Properties predicted by machine learning for known or invented materials:

According to ML-HSE06, Na14Sr2O9 (No. 147) has an estimated VBM–CBM gap of 3.37 eV.
According to ML-HSE06, LuICl2 (C2/m) has an estimated VBM–CBM gap of 4.70 eV.
According to ML-HSE06, BaTiSeS2 (No. 20) has an estimated VBM–CBM gap of 0.39 eV.
According to ML-HSE06, Pt3Bi4Se2 (No. 157) has an estimated VBM–CBM gap of 0.00 eV.
At the ML-GW (G₀W₀@r²SCAN) level, LiCuIn2Te4 (No. 17) shows an estimated VBM–CBM gap of 1.27 eV.
At the ML-HSE06 level, UO2(SeO3) (No. 11) shows an estimated VBM–CBM gap of 3.96 eV.
At the ML-HSEsol level, CsCaSb (No. 129) shows an estimated VBM–CBM gap of 2.16 eV.
At the ML-DD-r²SCANH with spin-orbit coupling level, La2O2Se (I4/mmm) shows an estimated VBM–CBM gap of 3.99 eV.
At the ML-HSE06 level, In2Ga3Au9O15 (P-1) shows an estimated VBM–CBM gap of 0.56 eV.
According to ML-HSE06, BaYLiTeSe2 (No. 63) has an estimated VBM–CBM gap of 1.91 eV.
At the ML-HSE06 level, Na5Mn3Co2Pt5O20 (P4/nmm) shows an estimated VBM–CBM gap of 2.08 eV.
According to ML-HSE06, C14H18Cl2CdN2 (P-4b2) has an estimated VBM–CBM gap of 4.76 eV.
At the ML-HSE06 level, Lu3Sb2S10 (No. 12) shows an estimated VBM–CBM gap of 0.18 eV.
According to ML-HSE06, Be2Zn2Al3Rh5Se16 (P2) has an estimated VBM–CBM gap of 1.45 eV.
According to ML-HSE06, HfO(NO3)2 (No. 60) has an estimated VBM–CBM gap of 5.06 eV.
At the ML-HSE06 level, Li2GeTeS2 (No. 36) shows an estimated VBM–CBM gap of 2.77 eV.